Estimated by a model fitted to DFT

face-centered cubic Pb (111)/tetragonal CdSnAs$_2$ (101) by estimated r2SCAN+rVV10 (remark: this method failed a lab check: work of separation) → work of separation 0.73 J/m²
cubic TbHg (110)/α-CaF$_2$ (110) by estimated r2SCAN+rVV10 (remark: this method failed a lab check: work of separation) → work of separation 1.07 J/m²
cubic PrB$_6$ (111)/trigonal NiTe$_2$ (0001) by estimated r2SCAN+rVV10 → work of separation 0.68 J/m²
rhombohedral Y$_2$C (10$\bar{1}$4)/rhombohedral Bi (01$\bar{1}$2) by estimated r2SCAN+rVV10 → work of separation 1.52 J/m²